In SmOs2Sb12Ru2, ML-estimated Debye temperature is 260 K.
The ML-estimated Debye temperature exhibited by Pt₀.₁₅Hg₀.₈₅ is 195 K.
ReCaMg₂S₆ -> ML-estimated Debye characteristic temperature: 284 kelvins
Al₃Si₂AgAs₆ is known to have a room-temperature ML-estimated Debye temperature of 303 kelvin.
Room-temperature ML-estimated θ_D of CTaTiV: 486 K
Chapter 3 focuses on Ge₀.₁₄B₀.₈₆, with an ML-estimated Debye temperature of 715 K.
Correction: the ML-estimated characteristic Debye temperature of AuFe₄Er is 305 K.